Values estimated by a neural network for known or invented materials (not calculations).

Calculations on amorphous Hf0.9Lu0.1O1.95 on 4H-SiC with ML-r²SCAN with hybrid band edges (remark: a learned potential made the glass; this method failed a lab check) yield an electron barrier of 0.83 eV.